ML estimates for materials that may not exist

Crystal	Theory	Dens. [g/cm^3]
Se0.4As0.3S0.16Te0.14 glass	an ML model of a learned potential	4.20
amorphous S58Mg29Al13 oxide	an ML model of a learned potential	2.83
silicon scandium oxynitride glass (Si0.92Sc0.08O1.33N0.42)	an ML model of a learned potential	2.55
amorphous Si58Mg23Be19 oxide	an ML model of a learned potential	2.47
amorphous Ge23S69Te8	an ML model of a learned potential	2.66
amorphous As54Al37Ti9 oxynitride with 23% N	an ML model of a learned potential	3.72
Te0.76Ga0.24 glass	an ML model of a learned potential	5.40
amorphous As57Ga6Se28Te9	an ML model of a learned potential	4.63